# Estimates from a network trained on simulations for real and hypothetical materials

Calculations on tetragonal TaMoO$_4$ (space group I4$_1$md) with ML-r²SCAN yield a vibrational free energy at 50 K of 68 meV per atom.
With ML-r²SCAN, we obtain for Rb2PtCl6 (rubidium hexachloroplatinate) (space group P-3m1, no. 164) a vibrational free energy at 50 K of 27 meV per atom.
Calculations on orthorhombic SrNb$_2$O$_4$ (space group Pbcm) with ML-r²SCAN yield a vibrational free energy at 50 K of 69 meV per atom.
Calculations on triclinic TeO (space group P1) with ML-r²SCAN+rVV10 yield a vibrational free energy at 50 K of 46 meV per atom.
With ML-r²SCAN+rVV10, we obtain for cubic NiP$_4$F$_{12}$ (space group Fd-3m) a vibrational free energy at 50 K of 62 meV per atom.
With ML-r²SCAN, we obtain for LaYCrNiRh (space group R3m) a vibrational free energy at 50 K of 23 meV per atom.
With ML-r²SCAN+U, we obtain for triclinic IrV(PO$_4$)$_2$F$_2$ (space group P-1) a vibrational free energy at 50 K of 88 meV per atom.
Calculations on orthorhombic BaCa$_2$(SiO$_3$)$_2$F$_2$ (space group Cmcm) with ML-r²SCAN yield a vibrational free energy at 50 K of 74 meV per atom.